Estimated by a model fitted to DFT

Calculations on N migration by the interstitial mechanism in SiC (space group P63mc) (4H, charge +3) with ML-HSE06 yield a migration enthalpy of 1.89 eV.